crystal, symmetry, system, functional, remark, acceptor level (0/−) above Ev [eV]
tetragonal MgCdSi2P4, I-4, O-on-P substitution, ML-DFT-HSE06, further charges may be stable, 1.50